Properties predicted by machine learning for known or invented materials (not calculations):

When CaSO<sub>4</sub> (#62) is calculated with ML-DFT (r2SCAN), the hole effective mass m<sub>h</sub>* is 4.6 mₑ.
When AuAg<sub>2</sub>PO<sub>4</sub> (#31) is calculated with an ML model of a calculation of effective masses (r2SCAN on HSE06's structure, without spin-orbit coupling), the average effective mass of holes is 1.26 mₑ.
We ran ML-r2SCAN+rVV10 on GeICl<sub>3</sub> (#11) and found that its hole effective mass m<sub>h</sub>* is 3.4 mₑ.
When MgLaCaSbO<sub>6</sub> (#7) is calculated with ML-DFT (r2SCAN), the hole effective mass m<sub>h</sub>* is 4.7 mₑ.
We ran ML-DFT (r2SCAN) on NaSiO<sub>5</sub>As (#15) and found that its hole effective mass m<sub>h</sub>* is 2.87 mₑ.
When BiAgRbF<sub>5</sub> (#12) is calculated with ML-DFT (r2SCAN), the hole effective mass m<sub>h</sub>* is 10.1 mₑ.
When AlZn<sub>2</sub>AgTe<sub>4</sub> (#121) is calculated with ML-HSE06 with spin-orbit coupling where it matters, averaged at 300 K, over all directions, the average effective mass of holes with the HSE06 hybrid functional is 0.52 mₑ.
When FeZnEuRaO<sub>5</sub> (#99) is calculated with ML-r2SCAN+U, the hole effective mass m<sub>h</sub>* is 1.14 mₑ.